Surrogate-model predictions

Within surrogate HSE06, one Fe atom in place of a host Al atom and substitutional C on the Al site side by side in α-Al2O3 (remark: shallow levels aren't counted) is found to have a ε(+1/0) referenced to the valence band edge of 3.5 eV.
The Si_Ga-V_N complex in wurtzite GaN in P63mc was studied in ML-estimated HSE06 (remark: shallow levels aren't counted), where its transition level for +1/0 relative to the VBM equals 2.63 eV.
The 1NN complex of one Ta atom in place of a host Hf atom with the K interstitial in HfO2 in Pca21 was studied in ML-estimated HSE06 (remark: shallow levels aren't counted), where its (-3/-4) level measured from the valence band maximum equals 5.4 eV.
Within estimated HSE06, F on the As site beside substitutional C on the Ga sublattice in zinc-blende GaAs in F-43m (remark: shallow levels aren't counted) is found to have a +2/+1 level relative to the VBM of 0.31 eV.